{"compound": "sodium mercury fluoride Na3HgF6", "space_group": "R3, #146", "method": "ML-r²SCAN", "modulus of elasticity [GPa]": 40.5}
{"compound": "Si3Sb4", "space_group": "P2/m, #10", "method": "ML-r²SCAN", "modulus of elasticity [GPa]": 53}
{"compound": "Dy-Zn-Ga compound DyZn3Ga2", "space_group": "P6/mmm, #191", "method": "ML-r²SCAN", "modulus of elasticity [GPa]": 122}
{"compound": "Mg-Pt-Ga compound Mg8PtGa2", "space_group": "C2/m, #12", "method": "ML-r²SCAN", "modulus of elasticity [GPa]": 73}
{"compound": "Pd-Ca-Zn compound Pd3CaZn2", "space_group": "C2/m, #12", "method": "ML-GGA-PBEsol", "modulus of elasticity [GPa]": 102}
{"compound": "magnesium nickel phosphide Mg2Ni3P", "space_group": "R-3m, #166", "method": "ML-r²SCAN", "modulus of elasticity [GPa]": 203}
{"compound": "Ca-Fe-Co compound CaFe7Co8", "space_group": "Pnma, #62", "method": "ML-r²SCAN", "modulus of elasticity [GPa]": 178}
{"compound": "C8H6O6Pb", "space_group": "P-1, #2", "method": "ML-r2SCAN+rVV10", "modulus of elasticity [GPa]": 35.5}